Output of a DFT surrogate for materials that may not exist (not calculations):

Calculations on CdGeMoO6 [P4332, cubic] with ML-r²SCAN yield an electronic permittivity of 4.83. Calculations on a LuMg(111) contact on MoSe2(0001) with ML-r²SCAN+rVV10 with HSE06 band edges (remark: this method failed a lab check) yield an electron barrier of 0.52 eV. With ML-r²SCAN, we obtain for a (0 0 1)-oriented GdCoSi3 surface [I4mm, tetragonal] an adsorption energy of H by r2SCAN of -0.53 eV. With ML-r²SCAN, we obtain for a dilute V solute in Ru [P63/mmc] a heat of solution from its element of -0.66 eV. Calculations on Ca diffusion via vacancies in tricalcium tungstate (Ca3WO6) [Ia-3, cubic] (ion charge: 2, path: the easiest) with ML-r²SCAN on a learned potential's paths yield a migration barrier of 1.20 eV. Calculations on monolayer α-In2Se3 (tetrahedral In down) on NbSe2 with ML-r²SCAN+rVV10 yield a unrelaxed work of separation of 0.24 J/m². Calculations on a bilayer of AlO(OH) with ML-r²SCAN+rVV10 (remark: this method failed a lab check) yield a work of separation of 0.931 J/m². Calculations on Mg4Hg2SeS4O [P3m1] with ML-r²SCAN+rVV10 yield a formation energy of -1.30 eV/atom. Calculations on BaNi2As5Au5 [P4/mmm, tetragonal] with ML-GGA-PBEsol yield an estimated band gap of 0.00 eV. Calculations on a Sb(0001) coating on BaO-terminated BaSnO3(001) with ML-r²SCAN+rVV10 with HSE06 band edges yield an electron barrier of 0.62 eV. With ML-r²SCAN with HSE06 band edges, we obtain for La_{F} in BiMgF6 [P-31c, trigonal] (remark: further charges may be stable) a transition level above valence band (+1/0) of 2.01 eV. With ML-HSE, we obtain for Hf_{Ba} in BaBe3O4 [P6322, hexagonal] (remark: further charges may be stable) a transition level above valence band (0/-1) of 5.30 eV. With ML-r²SCAN, we obtain for a (4 3 0)-oriented Y5O2NS4 surface [Pbca, orthorhombic] (from the bulk band edges) an ionization energy of 5.24 eV. Calculations on yttrium trifluoride (YF3) [Pbam, orthorhombic] with ML-r²SCAN+U yield a hole mass of 5.0 m_e. Calculations on Pd_{Sb} in ordered In0.2Al0.8Sb [Imm2, orthorhombic] (at the allowed chemical potentials that minimize its formation energy) with ML-r²SCAN+rVV10 with HSE06 band edges (remark: further charges may be stable) yield a formation energy with Fermi level in mid gap of 2.17 eV. Calculations on Ag2TiHf2S6 [C2/m, monoclinic] with ML-r²SCAN yield a mean electron effective mass of 1.12 m_e.